Predictions of a model fitted to DFT (not simulated directly):

At the ML-r2SCAN+rVV10 level, Mn and S on each other's sites in MnPS3 (P21/c) (charge: 0) shows a formation energy of a close antisite pair of 4.7 eV. At the ML-DFT (r2SCAN) level, the Sb_Mg + Mg_Sb antisite pair in tetragonal BiMgSbO (No. 129) (charge: 0) shows a formation energy of a close antisite pair of 2.6 eV. According to ML-DFT (r2SCAN), Cu and Pt on each other's sites in PtCu4Au3 (I4/mmm) (charge: 0) has a formation energy of a close antisite pair of 0.1 eV. At the ML-r2SCAN+rVV10 level, the Al_In + In_Al antisite pair in tetragonal AlIn$_4$Ag$_3$P$_2$S$_6$ (No. 122) (charge: 0) shows a formation energy of a close antisite pair of 0.0 eV. At the ML-DFT (r2SCAN) level, the In_Te + Te_In antisite pair in trigonal LaInTeO$_6$ (No. 149) (charge: 0) shows a formation energy of a close antisite pair of 2.8 eV. At the ML-DFT (r2SCAN) level, the Cl_O + O_Cl antisite pair in monoclinic Cr$_8$OCl$_2$ (No. 12) (charge: 0) shows a formation energy of a close antisite pair of 1.7 eV. According to ML-r2SCAN+rVV10, the Ag_Ga + Ga_Ag antisite pair in tetragonal AgGaSe$_2$ (silver gallium selenide) (No. 122) (charge: 0) has a formation energy of a close antisite pair of 1.5 eV. At the ML-r2SCAN+U level, the Y_Ni + Ni_Y antisite pair in orthorhombic Y$_4$Ni$_3$O$_{10}$ (yttrium nickel oxide) (No. 64) (charge: 0) shows a formation energy of a close antisite pair of 3.0 eV. According to ML-DFT (r2SCAN), the Ni_Ti + Ti_Ni antisite pair in orthorhombic intermetallic TiNi (No. 51) (charge: 0) has a formation energy of a close antisite pair of 1.4 eV. At the ML-DFT (r2SCAN) level, the Nb_Au + Au_Nb antisite pair in A15 Nb$_3$Au (charge: 0) shows a formation energy of a close antisite pair of 0.5 eV. At the ML-DFT (r2SCAN) level, Si and Pd on each other's sites in TmPd2Si (Pnma) (charge: 0) shows a formation energy of a close antisite pair of 1.8 eV. According to ML-DFT (r2SCAN), the C_Be + Be_C antisite pair in orthorhombic Sc$_2$BeC$_2$ (scandium beryllium carbide) (No. 72) (charge: 0) has a formation energy of a close antisite pair of 4.2 eV.